ML-r2SCAN meta-GGA gives the neutral W vacancy (VW) in orthorhombic tungsten digermanide (WGe2) [Cmc21] (W-rich) a defect formation energy of 1.04 eV.